Surrogate-model predictions

{"formula": "monoclinic HfO2", "case": "substitutional Li on the Hf site immediately neighbouring interstitial H", "xc": "estimated HSE06", "binding energy (positive if they attract) (Li_Hf(-1) + H_i(+1) → Li_Hf–H_i(0)) [eV]": 1.11}